Estimates for ideal, clean interfaces

According to surrogate r²SCAN+rVV10, a film of V3S (101) on LaBr3 (10-10) (remark: this method failed a lab check: work of separation) has a work of separation of 0.7 J/m². At the surrogate r²SCAN+rVV10 level, Pm-3m FeNi3(111) on I4/mmm In(101) shows a work of separation of 2.52 J/m². At the surrogate r²SCAN+rVV10 level, 4H SiC(11-20) on R-3c Cr2O3(01-12) shows a work of separation of 3.68 J/m². According to surrogate r²SCAN+rVV10, a film of Mg (10-11) on AlNbO4 (20-1) (remark: this method failed a lab check: work of separation) has a work of separation of 0.6 J/m². According to surrogate r²SCAN+rVV10, Cmcm ZrGe2(010) on P63/mmc Zr2N2S(0001) (remark: this method failed a lab check: work of separation) has a work of separation of 1.93 J/m². According to surrogate r²SCAN+rVV10, a film of RuO2 (110) on CsH (100) (remark: this method failed a lab check: work of separation) has a work of separation of 0.84 J/m². At the surrogate r²SCAN+rVV10 level, a film of Nb2AlC (0001) on Zn (0001) shows a work of separation of 3.45 J/m². According to surrogate r²SCAN+rVV10, a film of TaS2 (0001) on ZrIr3 (111) has a work of separation of 2.58 J/m².